Machine-learning estimates, not calculations

We ran estimated r²SCAN on vacancy-assisted diffusion of substitutional Cl on O sites in tetragonal zirconium oxide [No. 137] (q=+3) and found that its migration barrier is 1.39 eV.

When vacancy-assisted diffusion of substitutional Ta on Ca sites in fluorite-type calcium fluoride [No. 225] (q=+1) is calculated with estimated HSE06, the migration barrier is 3.15 eV.

When Ga at the B position adjacent to W at the B position in hexagonal boron nitride is calculated with ML-predicted HSE06 (remark: shallow levels aren't counted), the (1+/0) CTL above the VBM is 3.53 eV.

When Mo on Hf's site next to Y on Hf's site in monoclinic HfO2 [P21/c] is calculated with ML-HSE06 (remark: shallow levels aren't counted), the (1-/2-) CTL above the VBM is 4.82 eV.

When Ta at the Al position adjacent to Zr at the Al position in α-aluminium oxide [No. 167] is calculated with ML-predicted HSE06, the pairing energy (neutral defects, energy released on pairing) is 1.52 eV.

We ran estimated HSE06 on interstitial H adjacent to interstitial Ni in aluminum nitride and found that its pairing energy (H_i[1-] + Ni_i[0] → (H_i-Ni_i)[1-], energy released on pairing) is 0.39 eV.

We ran surrogate HSE06 on C at the O position adjacent to interstitial Na in quartz-type germanium oxide and found that its pairing energy (Fermi energy at the conduction band edge, energy released on pairing) is 1.43 eV.

We ran ML-predicted r²SCAN on diffusion of interstitial Ga in diamond-cubic carbon [No. 227] (q=0) and found that its migration barrier is 3.51 eV.